Estimated by a model fitted to DFT

Ir3Si(101) (I4/mcm) on top of Nb6C5(11-1) (C2/m); ML-estimated r2SCAN+rVV10; ideal work of separation (W_sep): 4.1 J/m²
Pm-3n Cr3Si(110) on P3121 IrGe4(0001); ML-estimated r2SCAN+rVV10; ideal work of separation (W_sep): 4.4 J/m²
Nb3S4(10-10) (P63/m) on top of SnSe2(0001) (P-3m1); ML-estimated r2SCAN+rVV10 (remark: this method failed a lab check: work of separation); ideal work of separation (W_sep): 1.2 J/m²
P-3m1 Sc2C(01-11) on P63/mmc Hf(0001); ML-estimated r2SCAN+rVV10; ideal work of separation (W_sep): 3 J/m²
Au(100) (Fm-3m) on top of SrSn(111) (Cmcm); ML-estimated r2SCAN+rVV10; ideal work of separation (W_sep): 1.9 J/m²
LaH2(111) (Fm-3m) on top of Ca(110) (Fm-3m); ML-estimated r2SCAN+rVV10; ideal work of separation (W_sep): 0.8 J/m²
Cmcm Pd3Te2(010) on Pm-3m LaCd(100); ML-estimated r2SCAN+rVV10; ideal work of separation (W_sep): 3.2 J/m²
TaSb2(001) (C2/m) on top of VN(100) (Fm-3m); ML-estimated r2SCAN+rVV10; ideal work of separation (W_sep): 2.2 J/m²
Fm-3m Ag(111) on Pbam Ca2SnO4(010); ML-estimated r2SCAN+rVV10 (remark: this method failed a lab check: work of separation); ideal work of separation (W_sep): 1 J/m²
CoGe2(110) (Cmce) on top of InAs(110) (F-43m); ML-estimated r2SCAN+rVV10 (remark: this method failed a lab check: work of separation); ideal work of separation (W_sep): 1.5 J/m²
Zr2InN(10-10) (P63/mmc) on top of Cu(111) (Fm-3m); ML-estimated r2SCAN+rVV10; ideal work of separation (W_sep): 2 J/m²
GaAs(100) (F-43m) on top of PrSF(001) (P4/nmm); ML-estimated r2SCAN+rVV10; ideal work of separation (W_sep): 0.9 J/m²
Si(111) (Fd-3m) on top of SrCN2(11-20) (R-3m); ML-estimated r2SCAN+rVV10; ideal work of separation (W_sep): 1.4 J/m²
BaMg2Sb2(0001) (P-3m1) on top of CdSe(10-10) (P63mc); ML-estimated r2SCAN+rVV10; ideal work of separation (W_sep): 0.7 J/m²
LaPd3(111) (Pm-3m) on top of Na(100) (Im-3m); ML-estimated r2SCAN+rVV10; ideal work of separation (W_sep): 1.2 J/m²
Al(100) (Fm-3m) on top of SnSe2(0001) (P-3m1); ML-estimated r2SCAN+rVV10 (remark: this method failed a lab check: work of separation); ideal work of separation (W_sep): 1.4 J/m²
Pm-3m SrMg(100) on P6222 NbSi2(0001); ML-estimated r2SCAN+rVV10; ideal work of separation (W_sep): 2 J/m²
P63/mmc Os(0001) on Pnma TiSi(110); ML-estimated r2SCAN+rVV10; ideal work of separation (W_sep): 4.3 J/m²
NaHoS2(10-14) (R-3m) on top of BaAgP(10-10) (P63/mmc); ML-estimated r2SCAN+rVV10; ideal work of separation (W_sep): 0.6 J/m²
R-3m Tl2O(0001) on C2/c ZnSiO3(100); ML-estimated r2SCAN+rVV10; ideal work of separation (W_sep): 0.8 J/m²
ScPt3(110) (Pm-3m) on top of YMg(100) (Pm-3m); ML-estimated r2SCAN+rVV10; ideal work of separation (W_sep): 5 J/m²
Ibam Ba2ZnSb2(011) on P42/mnm TiO2(110); ML-estimated r2SCAN+rVV10; ideal work of separation (W_sep): 0.9 J/m²
PbS(100) (Fm-3m) on top of TbPO4(110) (I41/amd); ML-estimated r2SCAN+rVV10; ideal work of separation (W_sep): 0.5 J/m²
Cr(110) bonded to Si-terminated 312 MAX-type Ti3SiC2(0001); ML-estimated r2SCAN+rVV10 (remark: this method has passed no lab check, and failed one on pairs that react); separation work: 4.5 J/m²
Y(0001) bonded to fluorite-type CdF2(111); ML-estimated r2SCAN+rVV10 (remark: this method failed a lab check: a work of adhesion's change between two substrates); separation work: 3.2 J/m²
MgTe(11-20) (P63mc) on top of Bi2TeO6(010) (Cmce); ML-estimated r2SCAN+rVV10; ideal work of separation (W_sep): 1.4 J/m²
K3Sb(0001) (P63/mmc) on top of HfO2(111) (Fm-3m); ML-estimated r2SCAN+rVV10; ideal work of separation (W_sep): 0.5 J/m²
P4/mbm YB4(110) on Amm2 BaTiO3(100); ML-estimated r2SCAN+rVV10 (remark: this method failed a lab check: work of separation); ideal work of separation (W_sep): 2.7 J/m²
ZnGeO3(0001) (R-3) on top of RbLaS2(0001) (R-3m); ML-estimated r2SCAN+rVV10; ideal work of separation (W_sep): 0.4 J/m²
CoGa3(111) (P42/mnm) on top of Pt2B(0001) (P63/mmc); ML-estimated r2SCAN+rVV10; ideal work of separation (W_sep): 3.2 J/m²
ZrO2(101) (P42/nmc) on top of InGaSb2(112) (P-4m2) [zincblende (110)]; ML-estimated r2SCAN+rVV10; ideal work of separation (W_sep): 0.5 J/m²
MgAu(110) (Pm-3m) on top of Pt(111) (Fm-3m); ML-estimated r2SCAN+rVV10; ideal work of separation (W_sep): 3.2 J/m²